| Compound | Symmetry | Functional | Result |
|---|---|---|---|
| YOF | F-43m | ML-DFT (r2SCAN) | vibrational free energy (100 K) 55.5 meV/atom |
| CaUO4 | I41/a | ML-DFT (r2SCAN) | net moment 0.000 μB per atom |